Approximate values from a learned model for known or invented materials (not first-principles results).

MnHfAs₂ in #164 by ML-r2SCAN meta-GGA -> predicted energy gap 0.00 eV
Mg₂SnO₆ in #162, (112̄2) surface plane by an ML model of the study of adsorption in HSE06 (starting from r²SCAN's structures) -> HSE06 ΔE_ads(O) 2.63 eV
Cu₃La₇ in #186 by ML-r2SCAN meta-GGA -> free-carrier plasma frequency 1.68 eV
amorphous indium gallium tin aluminum oxide (Ga/(In+Ga+Sn+Al) = 0.24, Sn/(In+Ga+Sn+Al) = 0.15, Al/(In+Ga+Sn+Al) = 0.05) by ML-r2SCAN meta-GGA (remark: a learned potential made the glass) -> total dielectric constant (electronic + ionic) 14.7
LaGaO₃(010) covered by TiAl(101) by ML-r²SCAN+rVV10 with HSE06 band edges -> n-type Schottky barrier 1.86 eV
amorphous Si67Ta28Y5 oxynitride with 6% N by an ML model of a learned potential -> specific mass 3.79 g/cm³
SnCs₂I₂Cl₄ in #139 by ML-HSEsol -> ε(0) 6.8
CaCrO₄(110) [I4₁/amd] covered by Ta₅B₆(010) [Cmmm] by ML-r²SCAN+rVV10 (remark: this method failed a lab check) -> ideal work of separation (W_sep) 2.35 J/m2
In₀.₁₂₅Al₀.₆₈₇₅Ga₀.₁₈₇₅P/Ga₀.₄₃₇₅Al₀.₅₆₂₅As interface on a (001) AlP substrate by ML-HSE06 with spin–orbit coupling (remark: this method failed a lab check) -> valence band offset (first layer relative to the second layer) -0.73 eV
C (carbon) in #194, Ga at infinite dilution by ML-r²SCAN+rVV10 -> heat of solution with respect to the pure elemental solute 6.91 eV
Ga₂CoMn₃ in #65, (100) surface plane by an ML model of the study of adsorption in HSE06 (starting from r²SCAN's structures) -> HSE06 ΔE_ads(O) -0.73 eV
amorphous Hf60Si20Zr12Ir8 oxide by ML-r²SCAN+rVV10 (remark: a learned potential made the glass) -> modulus of elasticity 122 GPa
NaTaO₃/Pb₀.₅Sr₀.₅ZrO₃ interface on a (001) CaTiO₃ substrate by an ML model of a dielectric-dependent hybrid with spin–orbit coupling (remark: this method failed a lab check) -> conduction band offset (second layer relative to the first layer) 0.78 eV
MnCa₃S₄ in #166, (112̄3) surface plane by ML-r2SCAN meta-GGA -> valence band maximum below the vacuum level 4.50 eV
SrNi2As2 in I4/mmm, (101) surface by ML-r2SCAN meta-GGA -> workfunction 4.47 eV
Au₃Ir₇Co₁₄Mn₇Y in #148 by ML-HSE06 hybrid DFT -> predicted energy gap 0.00 eV
ScSb2 in P4/nmm, (101) surface by ML-r²SCAN+rVV10 -> workfunction 4.68 eV
Cu₃H₃₁C₁₉I₄N₄ in #2 by ML-r²SCAN+rVV10 -> B_0 13.2 GPa
amorphous Ge17Si11Se72 by ML-r²SCAN+D3 (remark: a learned potential made the glass) -> predicted band gap (tail states excluded) 1.86 eV
amorphous tungsten barium oxide (Ba/(W+Ba) = 0.32) by ML-r²SCAN with HSE06's shift (remark: a learned potential made the glass; this method failed a lab check) -> predicted optical band gap E_g from the Tauc plot 4.51 eV
La₅ZnNi₄As₂Pd₁₂ in #225 by ML-r2SCAN meta-GGA -> modulus of rigidity (G) 32.6 GPa
K3Pa2UN6 in C2/m, U migration by the interstitial mechanism, charge: 2, path: the easiest by ML-HSE06 on a learned potential's paths -> migration barrier 1.80 eV
TaTmZn₂O₆ in #14, (010) surface plane, from the bulk band edges by ML-r2SCAN meta-GGA (remark: 4f levels left out) -> valence band maximum below the vacuum level 7.03 eV
Zn2Sn2Sb3P in C2 by ML-r2SCAN meta-GGA -> formation enthalpy -0.11 eV per atom
crystalline Ti₃NbC₄–a-HfSiO₄ interface by ML-r2SCAN meta-GGA (remark: a learned potential made the glass; this method failed a lab check) -> effective gate work function φ_m,eff 4.64 eV
amorphous Se64Al36 oxynitride with 12% N by an ML model of a learned potential -> specific mass 3.51 g/cm³
PbSiS₄ in #82, Sb_Pb center by ML-r²SCAN with HSE06 band edges (remark: further charges may be stable) -> E(0/−) - E_VBM 1.50 eV
PrAsTe in #129, neutral V_Te center, Te-rich regime by ML-r²SCAN+rVV10 -> formation enthalpy 1.74 eV
Mo₂C in contact with InP(100) by ML-r2SCAN meta-GGA -> specific interfacial energy 1.18 J/m2
P21/m NbSe3(001) on Pm-3m NiAl(110) by ML-r²SCAN+rVV10 (remark: this method failed a lab check) -> ideal work of separation (W_sep) 1.14 J/m2
MgCd₂Te₂Se in #36 by ML-r²SCAN+rVV10 -> effective mass of electrons 0.151 m_e
NiZn₉Mg₆Ca₃Sr₅ in #62 by ML-r2SCAN meta-GGA -> modulus of rigidity (G) 16.3 GPa